{"formula": "La2SiO4S", "sg": "No. 57", "xc": "ML-r2SCAN meta-GGA", "formation energy per atom [eV per atom]": -3.36}
{"formula": "Zr2Nb4InC4Sb", "sg": "P3m1", "xc": "ML-r2SCAN meta-GGA", "formation energy per atom [eV per atom]": -0.69}
{"formula": "FeGa6CrSe12", "sg": "C2/c", "xc": "ML-r2SCAN+U", "formation energy per atom [eV per atom]": -0.65}
{"formula": "La15Y3ReGe14", "sg": "No. 42", "xc": "ML-r2SCAN meta-GGA", "formation energy per atom [eV per atom]": -0.89}
{"formula": "Be31PdS32", "sg": "P1", "xc": "ML-r2SCAN meta-GGA", "formation energy per atom [eV per atom]": -1.15}
{"formula": "Zr14Pt3Rh3", "sg": "No. 123", "xc": "ML-r2SCAN meta-GGA", "formation energy per atom [eV per atom]": -0.61}
{"formula": "CoBe2H5", "sg": "I4", "xc": "ML-r2SCAN meta-GGA", "formation energy per atom [eV per atom]": 0.01}
{"formula": "CaCd3S4", "sg": "No. 215", "xc": "ML-r2SCAN+rVV10", "formation energy per atom [eV per atom]": -1.10}